Estimated by a model fitted to DFT

compound & functional & ideal work of separation [J/m²] \\
\hline
rhombohedral YI$_3$(0001) on a cubic GaP(100) substrate & estimated r2SCAN+rVV10 & 0.27 \\
orthorhombic Pd$_3$B(001) on a hexagonal Mo$_2$GaC(0001) substrate & estimated r2SCAN+rVV10 & 4.19 \\